The standard ML-estimated Debye temperature of MnTiNi2Sb2 is 350 K.
The standard ML-estimated Debye temperature of SrCa2Sb2 is 210 K.
The standard ML-estimated Debye temperature of Ca0.4Y0.6In is 220 K.
The standard ML-estimated Debye temperature of BeOs3B2 is 540 K.
The standard ML-estimated Debye temperature of Pt6CW6 is 310 K.
The standard ML-estimated Debye temperature of Ce16Au3Tc10 is 170 K.
The standard ML-estimated Debye temperature of CeCrIn2O6 is 390 K.
The standard ML-estimated Debye temperature of Nd3Y4Pb4 is 210 K.
The standard ML-estimated Debye temperature of O2Fe0.67Co1.33P2 is 780 K.
The standard ML-estimated Debye temperature of ScNi4Cd0.95Fe0.05 is 370 K.
The standard ML-estimated Debye temperature of Tl2SiS2.2O0.8 is 200 K.
The standard ML-estimated Debye temperature of Cr8O is 450 K.